Estimates, from a fitted model

# ML-estimated band gap [eV]; ML-estimated Debye temperature Θ_D [K]; ML-estimated volume per atom [Å³]; ML-estimated total thermal conductivity [W/(m K)]
K0.12Rb1.88S is 2.71, 170, 37.6, 1.25
CsBaCl3 is 7.68, 170, 35.9, 0.85
In8O6.67Te8.33 is 0.87, 190, 23.2, 5.3
KBaAlSe3 is 3.39, 180, 31.0, 0.96
Yb0.9Nd0.1Se is 1.20, 240, 25.8, 1.98
Dy3Y5S12 is 2.39, 310, 22.5, 1.69
K2In2SiTe6 is 1.65, 140, 35.7, 0.60
Bi2POsC6 is 1.19, 280, 16.54, 11.2
Cu0.1Sb1.9Se2.9 is 1.03, 180, 27.1, 0.90
ZrCuO3 is 2.67, 450, 11.85, 4.22
La2NiPd0.92Ru0.08O6 is 1.06, 360, 12.17, 2.95
Ga3SiAg3S8 is 2.91, 260, 21.0, 0.61
La2SeSTe1.8O2.2 is 1.50, 230, 22.7, 3.22
YbPb6BrO7 is 2.48, 180, 20.2, 1.21
NiCu2O3 is 1.40, 410, 9.77, 6.6
B0.08La0.92H3O3 is 5.64, 370, 9.88, 1.82
LiCaMnCN3 is 2.93, 430, 12.60, 3.99
Ga1.47Cu0.53S2.8 is 2.19, 310, 20.3, 3.30
monoclinic CoPIrO5 (#14) is 2.82, 390, 11.30, 4.22
Lu0.87Yb0.13VO4 (I41/amd) is 3.78, 410, 12.93, 6.8
K5BiAs4O14 is 3.67, 290, 16.32, 1.23
CdS0.27Se0.73 is 1.86, 190, 27.2, 4.61
Y0.4Sm0.6N is 1.50, 490, 15.29, 4.98
Al0.59Ga0.41P is 2.39, 470, 20.5, 28.3
Sr0.5Ba0.5La2Ti3O10 is 3.46, 480, 12.63, 1.50
FeAsN2 is 1.56, 500, 11.84, 22.1
Sr8.007Al7.949Ge2.043Se22.8O1.2 is 2.82, 230, 26.6, 0.75
hexagonal Lu0.7Sc0.3FeO3 (#185) is 1.81, 480, 11.70, 4.94
ZnS0.97F0.03 is 3.57, 340, 19.78, 11.8
SrCu2Bi2I4O16 is 2.14, 260, 15.37, 1.12
Cd0.99Ga0.01O is 2.53, 340, 12.99, 7.1
Tm0.03Ir0.97S2 is 0.90, 320, 16.65, 12.6